Rough figures, taken from calculations and perturbed at random.

For a Mn-on-Al substitution in 2H-aluminum nitride, the approximate PBE0 transition level above valence band (0/-1) is 3.00 eV.
Our approximate HSE06 + spin-orbit coupling estimate of the electron barrier from the first layer into the second for Ge/Si0.59375Ge0.34375Sn0.0625 on Ge(001) is about -0.3 eV.
If you need the segregation energy from the bulk for an amorphous Ti0.33(Si,Ge)0.67 contact on Si0.5Ge0.5 (sample 4) with the Ge atom at site 4 of layer 2 (coordinated to 1 Ti, 3 Ge and 1 Si) replaced by Al, approximate r2SCAN (VASP, relaxed, k points: 4) gives about -1.14 eV.
In the case of P substituting for Ge in the film of an amorphous Ti0.50(Si,Ge)0.50 contact on Si0.5Ge0.5 (site 3, 5 Ti and 2 Ge neighbors, sample 3), the segregation energy from the bulk from approximate HSE06 + spin-orbit coupling is -1.71 eV.
We consider Si-site As at the junction of amorphous Ti0.50(Si,Ge)0.50 with Si0.5Ge0.5 (wide sample no. 2, plane 5, site no. 1, local environment: 1 Ge, 3 Si), for which the approximate HSE06 + spin-orbit coupling segregation energy from the bulk is about -0.7 eV.
The hole barrier that approximate r2SCAN with HSE06 band edges assigns to a lutetium contact on aluminum antimonide (110) (remark: this method failed a lab check: a barrier's change between two contacts on one III–V crystal; this method failed a lab check: a barrier's change between two nitrides or other such compounds on Si or Ge) is about 1.1 eV.
For a system consisting of Si on Y's site next to interstitial H in cubic Y2O3 (Ia-3) (remark: Si_Y–H_i(-2) has rearranged away from the named sites), the approximate HSE transition level below conduction band (0/-2) is about 1.0 eV.
The binding energy (positive if they attract) (Ag_Zn(-1) + Na_Zn(-1) → Ag_Zn–Na_Zn(-2)) that approximate PBE0 assigns to a complex of a Na-on-Zn substitution and an Ag-on-Zn substitution in wurtzite zinc(II) oxide (remark: a level of Na_Zn may be missing) is about -0.52 eV.
System: the GaP0.125As0.875/aluminum arsenide heterojunction (substrate: GaAs(001)); functional: approximate HSE06 + spin-orbit coupling; electron barrier from the first layer into the second: 0.14 eV.
Density functional theory with approximate r2SCAN+rVV10 with HSE06 band edges puts the conduction offset (film less substrate) for orthorhombic germanium monosulfide (001)/hexagonal SrIn2P2(0001) at about 0.2 eV.
The entry for F on O's site next to a vacancy of O in cubic Sc2O3 (Ia-3) records the approximate HSE transition level below conduction band (+1/0) as about 1.16 eV.
For a system consisting of Se_As at the Al0.25Ga0.75As/GaAs(001) interface (0.78×10¹⁴ per cm²), the approximate r²SCAN segregation energy (from the interior of GaAs) is 0.00 eV.
For a complex of a substitutional S atom and a substitutional As atom in diamond-cubic germanium (Fd-3m), the approximate HSE binding energy (positive if they attract) (between neutral defects) is 0.72 eV.
The value we adopt for the approximate HSE segregation energy (from the interior of In0.5Al0.5As) of interfacial Te occupying As or P lattice sites in the In0.5Al0.5As/InP(001) heterostructure (1.43×10¹⁴ per cm²) is -0.09 eV.
Using approximate r²SCAN, we find that the upper bound on the migration barrier (in all three dimensions) for Zr migration by the interstitial mechanism in TiO2 (P42/mnm, rutile, charge +4) (remark: In r2SCAN a form with the displaced host atom further from the guest, or the host further rearranged, lies up to 0.5 eV below the lowest compact form) is 1.51 eV.
Note that the approximate HSE metastable transition level below conduction band (-2/-3) for a C-on-Al substitution in alpha-aluminum oxide (R-3c) (remark: the host may rearrange around C_Al(-3)) is about 2.24 eV.
